ML estimates for real and hypothetical materials (not calculations).

Ca$_3$Cu$_3$In$_4$La$_2$Si$_2$ in R3m by ML-r2SCAN meta-GGA -> zero-point energy (ZPE) 25.0 meV atom⁻¹
CaCdO$_8$Sc$_4$ in R3m by ML-r2SCAN meta-GGA -> zero-point energy (ZPE) 64.0 meV atom⁻¹
Al2CrO6 in P42/mnm by ML-r2SCAN meta-GGA -> zero-point energy (ZPE) 86 meV atom⁻¹
As$_2$MnO$_2$Sr$_2$Zn$_2$ in I4/mmm by ML-r2SCAN meta-GGA -> zero-point energy (ZPE) 34.2 meV atom⁻¹
Li8PdO6 in R-3 by ML-r2SCAN meta-GGA -> zero-point energy (ZPE) 79 meV atom⁻¹
AgCaF$_8$Ni$_2$ in C2/m by ML-r2SCAN+U -> zero-point energy (ZPE) 47.3 meV atom⁻¹
Be$_2$MgS$_3$ in Imm2 by ML-r2SCAN meta-GGA -> zero-point energy (ZPE) 63.1 meV atom⁻¹
Ba$_4$Ge$_2$Mg$_2$Nb$_2$O$_{15}$ in P1 by ML-r2SCAN meta-GGA -> zero-point energy (ZPE) 62.5 meV atom⁻¹
N$_{12}$SiYZr$_{10}$ in Fm-3m by ML-r2SCAN meta-GGA -> zero-point energy (ZPE) 62.2 meV atom⁻¹
Na2SnF6 in P42/mnm by ML-r2SCAN meta-GGA -> zero-point energy (ZPE) 48.8 meV atom⁻¹
FNa$_5$O$_{16}$Si$_4$Y$_4$ in I-4 by ML-r2SCAN meta-GGA -> zero-point energy (ZPE) 73.4 meV atom⁻¹
Al$_2$Ca$_3$N$_4$ in Pnna by ML-r2SCAN meta-GGA -> zero-point energy (ZPE) 70.2 meV atom⁻¹
Bi2RhFeO6 in C2/c by ML-r2SCAN+U -> zero-point energy (ZPE) 56.9 meV atom⁻¹
AgAuIn$_2$Se$_2$Te$_2$ in C2 by ML-r2SCAN+rVV10 -> zero-point energy (ZPE) 20.2 meV atom⁻¹
Ba2Cd3Cu6Si3Te6S10 in Pm by ML-r2SCAN meta-GGA -> zero-point energy (ZPE) 32.8 meV atom⁻¹
ZrGe5 in Immm by ML-r2SCAN meta-GGA -> zero-point energy (ZPE) 27.6 meV atom⁻¹
Li$_{16}$N$_8$Nb$_2$O in R-3 by ML-r2SCAN meta-GGA -> zero-point energy (ZPE) 79 meV atom⁻¹
caesium hydride (CsH) in Fm-3m by ML-r2SCAN+rVV10 -> zero-point energy (ZPE) 52.3 meV atom⁻¹
magnesium difluoride (MgF$_2$) in Pbcn by ML-r2SCAN meta-GGA -> zero-point energy (ZPE) 61.1 meV atom⁻¹
AuIn$_6$La$_3$Ni$_{12}$Sn$_6$ in P3m1 by ML-r2SCAN meta-GGA -> zero-point energy (ZPE) 25.0 meV atom⁻¹
Be5SeS4 in P3m1 by ML-r2SCAN meta-GGA -> zero-point energy (ZPE) 72.4 meV atom⁻¹
N$_2$Na$_2$Pt in P-3m1 by ML-r2SCAN meta-GGA -> zero-point energy (ZPE) 60.6 meV atom⁻¹
Sr3CaAg4As4 in Pm by ML-r2SCAN+rVV10 -> zero-point energy (ZPE) 21.8 meV atom⁻¹
Cu$_4$Ga$_7$Ni$_4$Sc$_2$Si$_2$ in P6$_3$/mmc by ML-r2SCAN meta-GGA -> zero-point energy (ZPE) 34.4 meV atom⁻¹
LuNaO$_2$ in C2/m by ML-r2SCAN+U -> zero-point energy (ZPE) 53.3 meV atom⁻¹
MgO$_4$Te in C2/c by ML-r2SCAN+rVV10 -> zero-point energy (ZPE) 76 meV atom⁻¹
BeZnGe2As2P2 in P3m1 by ML-r2SCAN meta-GGA -> zero-point energy (ZPE) 46.1 meV atom⁻¹
FeNbSe$_4$ in I4$_1$md by ML-r2SCAN meta-GGA -> zero-point energy (ZPE) 30.3 meV atom⁻¹
Al$_2$CaO$_6$Si in P2$_1$/c by ML-r2SCAN meta-GGA -> zero-point energy (ZPE) 89 meV atom⁻¹
F$_{12}$MgV$_2$ in P-1 by ML-r2SCAN+rVV10 -> zero-point energy (ZPE) 63.7 meV atom⁻¹
Br$_2$Cs$_2$F$_4$V in Fmmm by ML-r2SCAN+U -> zero-point energy (ZPE) 34.4 meV atom⁻¹
NSbSr$_2$Zn in P2$_1$/m by ML-r2SCAN+rVV10 -> zero-point energy (ZPE) 32.6 meV atom⁻¹